Estimates for ideal, clean interfaces

formula, functional, remark, work of separation [J/m²]
tetragonal WO₃(001) covered by tetragonal TiAl₃(112), ML-estimated r2SCAN+rVV10, this method failed a lab check: work of separation, 2.1
cubic VFeSb(100) covered by zinc-blende BN(100), ML-estimated r2SCAN+rVV10, -, 2.2
hexagonal Nb₂AlC(101̄0) covered by tetragonal Mn₂Au(001), ML-estimated r2SCAN+rVV10, -, 2.8
fluorite-structured NiSi₂(111) covered by Ir(001), ML-estimated r2SCAN+rVV10, "this method has passed no lab check, and failed one on pairs that react", 4.7